- amorphous Ga59Al32Si9 oxide: ML-DFT (r2SCAN) (remark: a learned potential made the glass) DC dielectric constant 9.7
- Ga2O3-SiO2-ZnO-WO3 glass (molar ratio 27.4:33.1:24.2:15.3): ML-DFT (r2SCAN) (remark: a learned potential made the glass) DC dielectric constant 8.6
- Al2O3-Y2O3-SiO2-CaO glass (molar ratio 31.8:23.3:38.8:6.2): ML-DFT (r2SCAN) (remark: a learned potential made the glass) DC dielectric constant 10.1
- Si54Te46 glass: ML-DFT (r2SCAN) (remark: a learned potential made the glass) DC dielectric constant 12.1
- CaO-Li2O-SiO2 glass (molar ratio 76.1:8.7:15.2): ML-DFT (r2SCAN) (remark: a learned potential made the glass) DC dielectric constant 12.1
- amorphous Al95Te5 oxide: ML-DFT (r2SCAN) (remark: a learned potential made the glass) DC dielectric constant 9.0
- SiO2-Ga2O3 glass (molar ratio 93:7): ML-DFT (r2SCAN) (remark: a learned potential made the glass) DC dielectric constant 4.24
- amorphous Hf41B34Al17Mg8 oxide: ML-DFT (r2SCAN) (remark: a learned potential made the glass) DC dielectric constant 11.3
- amorphous Bi89Ti6Ta5 oxide: ML-DFT (r2SCAN) (remark: a learned potential made the glass) DC dielectric constant 27.1
- Si0.38B0.36Al0.26O0.97N0.48 glass: ML-DFT (r2SCAN) (remark: a learned potential made the glass) DC dielectric constant 5.83
- amorphous B47Hf40Si13 oxide: ML-DFT (r2SCAN) (remark: a learned potential made the glass) DC dielectric constant 8.7